Compound, Functional, Remark, Result
orthorhombic Au₂O₃(100) on a cubic BAs(110) substrate, ML-r²SCAN+rVV10 with HSE06 band edges, -, Ev(Au₂O₃) - Ev(BAs) -1.06 eV
cubic YN(100) on a cubic MgS(100) substrate, ML-r²SCAN+rVV10 with HSE06 band edges, -, Ev(YN) - Ev(MgS) 0.98 eV
tetragonal SrS₂(112) on a monoclinic BiVO₄(010) substrate, ML-r²SCAN+rVV10 with HSE06 band edges, -, Ev(SrS₂) - Ev(BiVO₄) 2.47 eV
cubic SrCl₂(110) on a trigonal Sm₂O₂S(0001) substrate, ML-r²SCAN+rVV10 with HSE06 band edges, 4f levels left out, Ev(SrCl₂) - Ev(Sm₂O₂S) -1.81 eV
orthorhombic Sb₂S₃(100) on an orthorhombic Cs₂P₃(001) substrate, ML-r²SCAN+rVV10 with HSE06 band edges, -, Ev(Sb₂S₃) - Ev(Cs₂P₃) -1.57 eV
Pnnm FeSe2(101) on Fm-3m CeO2(110), ML-r²SCAN+rVV10 with HSE06 band edges, -, Ev(FeSe₂) - Ev(CeO₂) 1.08 eV
tetragonal Ba₃SiO₅(112) on a rhombohedral CuAlO₂(011̄2) substrate, ML-r²SCAN+rVV10 with HSE06 band edges, -, Ev(Ba₃SiO₅) - Ev(CuAlO₂) 0.75 eV
cubic ScNiBi(110) on a cubic FeSi(100) substrate, ML-r²SCAN+rVV10 with HSE06 band edges, -, Ev(ScNiBi) - Ev(FeSi) 0.79 eV